# Output of a DFT surrogate for real and hypothetical materials

ML-DFT (r2SCAN) predicts that Y2HfFeZn2Sb3 (Amm2) has a lowest plasmon energy ħω_pl of 15.5 eV. ML-DFT (r2SCAN) predicts that Mn$_{8}$Al$_{32}$Fe$_{16}$Co$_{7}$Ru (P$\bar{6}$m2, hexagonal) has a lowest plasmon energy ħω_pl of 18.6 eV.